Calculated results with some random noise added

When sodium on the zinc site next to the zinc vacancy in wurtzite ZnO is calculated with approximate HSE06 (remark: the host may rearrange around Na_Zn–v_Zn(0); a level of Na_Zn may be missing), the binding energy with the Fermi level at the valence band's top is 1.44 eV.
When a V_Sc vacancy beside a Si_Sc substitution in cubic Sc2O3 [Ia-3] is calculated with approximate HSE06 (remark: the host may rearrange around Si_Sc–v_Sc(+3); the host may rearrange around v_Sc(+2); a lower state of v_Sc(+2) may be missing), the binding energy (attraction positive) for Si_Sc(+1) + v_Sc(+2) → Si_Sc–v_Sc(+3) is 0.7 eV.
We ran approximate HSE06 on the Si monovacancy as a nearest neighbour of P at a site normally held by Si in silicon and found that its fixed-charge binding energy (q = 0) is 1.19 eV.
We ran approximate HSE06 on a nearest-neighbor pair of a H_i interstitial and substitutional zinc on the aluminum sublattice in wurtzite AlN and found that its binding energy in the neutral charge state is 4.64 eV.